Estimated by a model fitted to DFT

{"compound": "β-Ga2O3", "system": "Se substitutional on O next to a S substitutional on O", "method": "ML-predicted HSE06", "remark": "shallow levels aren't counted", "trap depth Ec − Et (+4/+2) [eV]": 3.22}
{"compound": "anatase TiO2", "system": "interstitial Cl next to a Ga substitutional on O", "method": "surrogate HSE06", "remark": "shallow levels aren't counted", "trap depth Ec − Et (+6/+4) [eV]": 1.58}
{"compound": "hexagonal GeO2", "system": "N substitutional on O next to an In substitutional on Ge", "method": "ML-predicted HSE06", "remark": "shallow levels aren't counted", "donor ionization energy (+1/0) [eV]": 3.23}
{"compound": "monoclinic ZrO2", "space_group": "P21/c", "system": "In on Zr's site next to Ti on Zr's site", "method": "ML-predicted HSE06", "remark": "shallow levels aren't counted", "donor ionization energy (+1/0) [eV]": 4.72}